Machine-learning estimates, not calculations

formula; method; remark; work of separation W_sep [J/m2]
cubic La(100)/hexagonal WC(11-20) interface; ML-predicted r2SCAN+rVV10; -; 3.32
fcc Co(100)/cubic TaIr3(111) interface; ML-predicted r2SCAN+rVV10; -; 4.56
orthorhombic BiF3(100)/cubic CuI(111)B interface; ML-predicted r2SCAN+rVV10; -; 0.35
hexagonal Zr(10-10)/rhombohedral KErTe2(10-11) interface; ML-predicted r2SCAN+rVV10; this method failed a lab check: work of separation; 1.21
monoclinic NbSe3(10-1)/cubic Li2S(111) interface; ML-predicted r2SCAN+rVV10; this method failed a lab check: work of separation; 0.28
Pu2C3-type Y2C3(100)/fcc Pt(100) interface; ML-predicted r2SCAN+rVV10; -; 4.01
cubic Nb3Ge(110)/1:2 ordered perovskite Ba3MgNb2O9(11-20) interface; ML-predicted r2SCAN+rVV10; this method failed a lab check: work of separation; 2.03
P-421c Pd4S(110) on Fm-3m SrF2(111); ML-predicted r2SCAN+rVV10; this method failed a lab check: work of separation; 0.63
Immm Sr2PdO3(001) on R-3m KYS2(10-14); ML-predicted r2SCAN+rVV10; -; 1
P63/mmc Co(10-11) on C2/m CoGe(001); ML-predicted r2SCAN+rVV10; -; 3.4
Fm-3m Th(100) on R-3m BaGeF6(11-20); ML-predicted r2SCAN+rVV10; this method failed a lab check: work of separation; 1.01
RuAl(110) on BeO(11−20); ML-predicted r2SCAN+rVV10; this method failed a lab check: a work of adhesion's change between two substrates; 1.05
orthorhombic Sb2S3(101)/cubic ZnS(110) interface; ML-predicted r2SCAN+rVV10; -; 0.29
tetragonal TiGa3(112)/fcc Pd(110) interface; ML-predicted r2SCAN+rVV10; -; 3.95
cubic LaH2(110)/cubic CaO(100) interface; ML-predicted r2SCAN+rVV10; this method failed a lab check: work of separation; 0.75
P6/mmm ThIr5(0001) on Pa-3 SrN2O6(111); ML-predicted r2SCAN+rVV10; this method failed a lab check: work of separation; 0.86
Fm-3m K2SiF6(110) on R-3 CaSnO3(10-14); ML-predicted r2SCAN+rVV10; -; 0.94
cubic Ti2C(110)/2H-AgAlO2(10-10) interface; ML-predicted r2SCAN+rVV10; this method failed a lab check: work of separation; 2.69
hexagonal Nb2GaC(0001)/tetragonal NbTe4(111) interface; ML-predicted r2SCAN+rVV10; -; 2.96
tetragonal Ti5Se4(100)/cubic Ni3Ge(110) interface; ML-predicted r2SCAN+rVV10; -; 2.03
P4/mmm K2PtCl4(001) on Fm-3m RbBr(100); ML-predicted r2SCAN+rVV10; -; 0.21
orthorhombic ScAlN2(100) [wurtzite (11-20)]/orthorhombic Si2N2O(010) interface; ML-predicted r2SCAN+rVV10; -; 1.91
C2/m Nb2Se(100) on Fm-3m HfC(100); ML-predicted r2SCAN+rVV10; -; 2.15
cubic YB6(110)/cubic CsH(100) interface; ML-predicted r2SCAN+rVV10; this method failed a lab check: work of separation; 1.09
fcc Pt(100)/antiperovskite Ti3AlN(110) interface; ML-predicted r2SCAN+rVV10; -; 6.82
tetragonal Pd4S(110)/fcc Ag(111) interface; ML-predicted r2SCAN+rVV10; -; 2.6
cubic SrMg(100)/trigonal Ta2C(01-11) interface; ML-predicted r2SCAN+rVV10; -; 2.15
cubic PbS(111)/cubic AgBr(111) interface; ML-predicted r2SCAN+rVV10; -; 0.92
tetragonal TaO2(110)/cubic LaSn3(110) interface; ML-predicted r2SCAN+rVV10; -; 1.52
tetragonal MnO2(110)/orthorhombic RuP2(101) interface; ML-predicted r2SCAN+rVV10; -; 2.25
Pm-3m Ba3SnO(110) on P63/mcm Ti5Si3(10-11); ML-predicted r2SCAN+rVV10; -; 1.43
Zr(0001) on YF3(010) (β-YF3 structure); ML-predicted r2SCAN+rVV10; this method failed a lab check: a work of adhesion's change between two substrates; 0.79